Estimated by a model fitted to DFT

1. monoclinic HfO2 in P21/c, B on Hf's site next to a vacancy of Hf: surrogate HSE06 hybrid DFT binding energy Eb for B_Hf′ + Vac_Hf′′ ⇌ (B_Hf–Vac_Hf)′′′ (> 0 is attractive) 1.06 eV